Formula	Space group	Theory	Remark	Result
Hf2Mg3TiO9	#71	ML-DFT (r2SCAN)	-	electronic permittivity by r2SCAN 4.03
Pd3Te4(110)	#12	ML-DFT (LDA)	-	work function 5.05 eV
GaAs/GaAs0.4375P0.5625 heterostructure on a (001) InP substrate	-	ML-HSE06 + spin-orbit coupling	this method failed a lab check	electron barrier from the first layer into the second 0.24 eV
Al5As4P	I-4m2	ML-r2SCAN+rVV10	-	mean electron mass 0.33 m_e